amorphous Al38Zr35Ge27 oxide | ML-r2SCAN (remark: a learned potential made the glass) | dielectric constant κ (static) 12.9
amorphous K₀.₄₅La₀.₃₁Al₀.₁₄Ba₀.₁O | ML-r2SCAN (remark: a learned potential made the glass) | dielectric constant κ (static) 14.9
amorphous Sn76Ti24 oxide | ML-r2SCAN (remark: a learned potential made the glass) | dielectric constant κ (static) 16.5
amorphous La48Bi33Fe13Ta6 oxide | ML-r2SCAN (remark: a learned potential made the glass) | dielectric constant κ (static) 22.7
amorphous Se₀.₇₃Te₀.₁₄Ge₀.₁P₀.₀₃ | ML-r2SCAN (remark: a learned potential made the glass) | dielectric constant κ (static) 11.6
amorphous Pd86Ca14 oxide | ML-r2SCAN (remark: a learned potential made the glass) | dielectric constant κ (static) 15.2
amorphous Te₀.₆₂Ge₀.₂₁As₀.₁₇ | ML-r2SCAN (remark: a learned potential made the glass) | dielectric constant κ (static) 23.5
amorphous strontium aluminum oxynitride (Sr₀.₅₂Al₀.₄₈O₀.₃₉₃N₀.₅₆₅) | ML-r2SCAN (remark: a learned potential made the glass) | dielectric constant κ (static) 13.5